Estimated by a model fitted to DFT

diamond cubic Si in Fd-3m, interstitial Fe next to interstitial Fe; estimated HSE06 (remark: shallow levels aren't counted); ε(2+/+) − E_v 0.39 eV
monoclinic Ga2O3, C–P complex (C_O–P_O); ML-predicted HSE06; binding energy E_b (C_O^0 + P_O^- -> (C_O–P_O)^-, energy released on pairing) 1.63 eV
monoclinic HfO2, Lu–Mn complex (Lu_Hf–Mn_i); estimated HSE06 (remark: shallow levels aren't counted); ε(2+/+) − E_v 2.21 eV
h-BN, Al–F complex (Al_B–F_i); estimated HSE06; binding energy E_b (Al_B^0 + F_i^- -> (Al_B–F_i)^-, energy released on pairing) 1.09 eV
GaN in P63mc, Fe migration by the vacancy mechanism, wurtzite, on Ga's site, paired with a vacancy of Ga, charge -2; ML-predicted r2SCAN; migration barrier 2.18 eV
B4 OZn, In–Cu complex (In_Zn–Cu_i); ML-predicted HSE06; binding energy E_b (In_Zn^+ + Cu_i^2+ -> (In_Zn–Cu_i)^3+, energy released on pairing) -1.1 eV
4H-SiC in P63mc, interstitial Cl next to interstitial Li; ML-HSE06 (remark: shallow levels aren't counted); ε(2+/0) − E_v 1.9 eV
monoclinic ZrO2 in P21/c, La on Zr's site next to interstitial O; ML-HSE06 (remark: shallow levels aren't counted); ε(2+/+) − E_v 0.56 eV